Output of a DFT surrogate for known or invented materials:

[ML-r2SCAN] tetragonal Ba2RuN2 (space group I4/mmm): formation energy = -0.57 eV per atom